## Al0.9375Ga0.0625As0.875Sb0.125/In0.75Al0.1875Ga0.0625As (substrate: GaAs(001))
ML-HSE06+SOC results
remark: this method failed a lab check
VBO (Al0.9375Ga0.0625As0.875Sb0.125 relative to In0.75Al0.1875Ga0.0625As): -0.39 eV

## Al0.0625Ga0.9375As0.75P0.25/Ge on Ge(110)
ML-HSE06+SOC results
remark: this method failed a lab check
VBO (Al0.0625Ga0.9375As0.75P0.25 relative to Ge): -0.71 eV

## Zn0.0625Mg0.9375S0.4375Te0.5625/InP0.5625As0.4375 (substrate: GaAs0.1875Sb0.8125(110))
ML-HSE06+SOC results
remark: this method failed a lab check
VBO (Zn0.0625Mg0.9375S0.4375Te0.5625 relative to InAs0.4375P0.5625): -0.74 eV

## Ga0.9375In0.0625As/ZnSe0.625S0.375 (substrate: GaAs(001))
ML-HSE06+SOC results
remark: this method failed a lab check
VBO (In0.0625Ga0.9375As relative to ZnS0.375Se0.625): 1.05 eV

## Ga0.25In0.75As/Ga0.8125Al0.1875Sb (substrate: InAs(110))
ML-HSE06+SOC results
remark: this method failed a lab check
VBO (In0.75Ga0.25As relative to Al0.1875Ga0.8125Sb): -0.50 eV

## GaP0.3125Sb0.6875/In0.6875Ga0.3125Sb on GaSb(001)
ML-HSE06+SOC results
remark: this method failed a lab check
VBO (GaP0.3125Sb0.6875 relative to In0.6875Ga0.3125Sb): -0.28 eV

## In0.0625Al0.5625Ga0.375As/Zn0.4375Cd0.1875Mg0.375S0.625Se0.375 (substrate: InP(110))
ML-HSE06+SOC results
remark: this method failed a lab check
VBO (In0.0625Al0.5625Ga0.375As relative to Zn0.4375Cd0.1875Mg0.375S0.625Se0.375): 1.29 eV

## InSb0.3125As0.6875/In0.6875Al0.3125As0.4375Sb0.5625 (substrate: CdTe(001))
ML-HSE06+SOC results
remark: this method failed a lab check
VBO (InAs0.6875Sb0.3125 relative to In0.6875Al0.3125As0.4375Sb0.5625): 0.04 eV

## GaSb0.75As0.25/Ga0.75In0.25P (substrate: GaAs(001))
ML-HSE06+SOC results
remark: this method failed a lab check
VBO (GaAs0.25Sb0.75 relative to In0.25Ga0.75P): 1.28 eV

## Ga0.875Al0.125As/Al0.3125Ga0.6875As0.6875Sb0.3125 (substrate: In0.5Al0.5As(001))
ML-HSE06+SOC results
remark: this method failed a lab check
VBO (Al0.125Ga0.875As relative to Al0.3125Ga0.6875As0.6875Sb0.3125): -0.08 eV

## Ge/CdS (substrate: Zn0.9375Cd0.0625Se(110))
ML-HSE06+SOC results
remark: this method failed a lab check
VBO (Ge relative to CdS): 1.88 eV

## InP/MgS0.375Se0.4375Te0.1875 (substrate: In0.25Ga0.75As(001))
ML-HSE06+SOC results
remark: this method failed a lab check
VBO (InP relative to MgS0.375Se0.4375Te0.1875): 0.81 eV

## Cd0.8125Zn0.1875Se/In0.25Al0.3125Ga0.4375As0.25Sb0.75 (substrate: GaSb(001))
ML-HSE06+SOC results
remark: this method failed a lab check
VBO (Zn0.1875Cd0.8125Se relative to In0.25Al0.3125Ga0.4375As0.25Sb0.75): -1.20 eV

## In0.75Ga0.25As/In0.5625Al0.0625Ga0.375As0.5625P0.4375 on Al0.9375Ga0.0625As(001)
ML-HSE06+SOC results
remark: this method failed a lab check
VBO (In0.75Ga0.25As relative to In0.5625Al0.0625Ga0.375As0.5625P0.4375): 0.35 eV

## Al0.8125In0.1875As/GaP0.25As0.75 (substrate: GaP(001))
ML-HSE06+SOC results
remark: this method failed a lab check
VBO (In0.1875Al0.8125As relative to GaAs0.75P0.25): -0.24 eV

## Ga0.5In0.5As/In0.6875Ga0.3125As0.1875P0.8125 (substrate: ZnSe(001))
ML-HSE06+SOC results
remark: this method failed a lab check
VBO (In0.5Ga0.5As relative to In0.6875Ga0.3125As0.1875P0.8125): 0.42 eV

## In0.25Al0.75N/Al0.375Ga0.625N on GaN(0001)
ML-HSE06+SOC results
remark: this method failed a lab check
VBO (In0.25Al0.75N relative to Al0.375Ga0.625N): 0.08 eV

## InAs0.625P0.1875Sb0.1875/In0.375Al0.625As0.8125Sb0.1875 on GaSb(001)
ML-HSE06+SOC results
remark: this method failed a lab check
VBO (InAs0.625P0.1875Sb0.1875 relative to In0.375Al0.625As0.8125Sb0.1875): 0.11 eV

## Al0.75Ga0.25As0.3125P0.6875/Al0.625Ga0.375As0.5P0.5 (substrate: GaAs(001))
ML-HSE06+SOC results
remark: this method failed a lab check
VBO (Al0.75Ga0.25As0.3125P0.6875 relative to Al0.625Ga0.375As0.5P0.5): -0.12 eV

## In0.5625Ga0.4375As0.875P0.125/In0.625Al0.1875Ga0.1875As (substrate: In0.0625Ga0.9375Sb(001))
ML-HSE06+SOC results
remark: this method failed a lab check
VBO (In0.5625Ga0.4375As0.875P0.125 relative to In0.625Al0.1875Ga0.1875As): 0.10 eV

## Ge0.96875Si0.03125/ZnTe0.5S0.5 (substrate: GaAs(110))
ML-HSE06+SOC results
remark: this method failed a lab check
VBO (Si0.03125Ge0.96875 relative to ZnS0.5Te0.5): 1.10 eV

## Al0.4375In0.5625As/GaAs (substrate: AlP0.5Sb0.5(110))
ML-HSE06+SOC results
remark: this method failed a lab check
VBO (In0.5625Al0.4375As relative to GaAs): -0.23 eV

## Ga0.25Al0.75P/Ga0.875Al0.125As (substrate: Al0.375Ga0.625P(001))
ML-HSE06+SOC results
remark: this method failed a lab check
VBO (Al0.75Ga0.25P relative to Al0.125Ga0.875As): -1.09 eV

## Ge/Si0.53125Ge0.46875 on AlAs0.875Sb0.125(001)
ML-HSE06+SOC results
remark: this method failed a lab check
VBO (Ge relative to Si0.53125Ge0.46875): 0.31 eV